Learned estimates of DFT results for known or invented materials.

ML-r2SCAN+rVV10 run on monoclinic B2MgNpS4 [P2/m] finished: effective mass of holes = 1.11 m_0
ML-r2SCAN+rVV10 run on monoclinic Sr2BaBr3F3 [P2_1] finished: effective mass of holes = 4.0 m_0
ML-r2SCAN+rVV10 run on monoclinic Al2Na2SeS3 [C2] finished: effective mass of holes = 1.67 m_0
ML-DFT (r2SCAN) run on monoclinic PdHgNaF5 [C2/c] finished: effective mass of holes = 3.12 m_0